Calculated results with some random noise added

Calculations on a native O interstitial neighboring a native O interstitial (Oᵢ–Oᵢ) in ordered Hf₀.₅Zr₀.₅O₂ [Pc] (ordered alloy) with approximate DFT-HSE06 (remark: the host may rearrange around O_i–O_i(+4); O_i–O_i(+4) may not be converged) yield a (2+/4+) thermodynamic transition level above the valence band edge of 0.87 eV.

Calculations on substitutional Al on the Si site neighboring substitutional Al on the Si site (AlSi–AlSi) in alpha-quartz SiO₂ [P3₂21] with approximate DFT-HSE06 yield an E_b for (Al_Si-Al_Si) (q = -1) from Al_Si (q = -1) + Al_Si (q = 0) (energy cost of separating the pair) of 0.94 eV.

With approximate DFT-HSE06, we obtain for substitutional Re on the W site neighboring an interstitial H atom (Re_W–Hᵢ) in tungstenite (WS₂) [P6₃/mmc] (remark: the donor level of Re_W is probably too deep) an E_b for (Re_W-Hᵢ) (q = 0) from Re_W (q = 0) + Hᵢ (q = 0) (energy cost of separating the pair) of 1.41 eV.

Calculations on substitutional C on the O site neighboring substitutional In on the Hf site (CO–InHf) in monoclinic HfO₂ with approximate DFT-HSE06 yield an E_b for (C_O-In_Hf) (q = +3) from C_O (q = +4) + In_Hf (q = -1) (energy cost of separating the pair) of 1.38 eV.